Machine-learning estimates, not calculations

At the estimated HSE06 level, In on Hf's site next to P on O's site in monoclinic HfO2 [P21/c] shows a binding energy (positive if they attract) (In_Hf(-1) + P_O(+7) → In_Hf–P_O(+6)) of 2.07 eV.
At the surrogate HSE06 level, Si on O's site next to Sn on Al's site in α-Al2O3 shows a defect-pair binding energy for Si_O(+6) + Sn_Al(+1) → Si_O–Sn_Al(+7) of -2.73 eV.
According to estimated r2SCAN, Mn_int in the +4 charge state in ZrO2 (monoclinic) has a migration barrier of 2.41 eV.
According to ML-estimated HSE06, Ge on Si's site next to interstitial Li in 4H-SiC (remark: shallow levels aren't counted) has a +1/-1 thermodynamic level (from VBM) of 3.13 eV.
At the surrogate HSE06 level, S on N's site next to interstitial Cr in wurtzite AlN (remark: shallow levels aren't counted) shows a 0/-1 thermodynamic level (from VBM) of 5.42 eV.
According to surrogate HSE06, a nearest-neighbor pair of an extra, interstitial O atom and a Sn_Y substitution in cubic Y2O3 [Ia-3] has a binding energy for all-neutral constituents of 2.32 eV.
At the ML-HSE06 level, an Ag_Si substitution next to a selenium atom occupying a silicon site in diamond cubic Si shows a defect-pair binding energy for Ag_Si(0) + Se_Si(+2) → Ag_Si–Se_Si(+2) of 1.24 eV.
At the ML-estimated HSE06 level, the nearest-neighbour configuration of a single Re atom replacing Si and one S atom in place of a host O atom in α-quartz SiO2 shows a binding energy (positive if they attract) (Re_Si(0) + S_O(0) → Re_Si–S_O(0)) of 0.81 eV.
At the estimated HSE06 level, calcium in place of one gallium atom paired with substitutional tantalum on the gallium sublattice in wurtzite GaN [P63mc] shows a complex binding energy for total charge 0 of 0.71 eV.
At the estimated HSE06 level, the first-neighbour pair formed by the H interstitial and substitutional Ga on the Zn site in zinc-blende ZnSe [F-43m] shows a charge-conserving binding energy for Ga_Zn(+1) + H_i(-1) → Ga_Zn–H_i(0) of 0.93 eV.
According to ML-HSE06, the 1NN complex of the Li interstitial with the S_O substitutional defect in rutile SnO2 has a binding energy, neutral complex from neutral partners of 0.1 eV.